* a-Mg38.1Ga4.8La4.8O52.4: ML-r²SCAN+rVV10 (remark: a learned potential made the glass) Young's modulus of elasticity 115 GPa
* AlAs0.125Sb0.875/Al0.8125Ga0.1875Sb on GaSb(001): ML-HSE06+SOC (remark: this method failed a lab check) conduction band offset (Al0.8125Ga0.1875Sb relative to AlAs0.125Sb0.875) 0.05 eV
* RuTc3TiCO9 (R3, No. 146): ML-r²SCAN+U predicted VBM–CBM gap 0.42 eV
* MgAgSiTe3 (R-3m, No. 166), Fe-for-Mg substitution, in the growth that favours it most: ML-r²SCAN+rVV10 with HSE06 band edges (remark: further charges may be stable) defect formation enthalpy with the Fermi energy at midgap 0.67 eV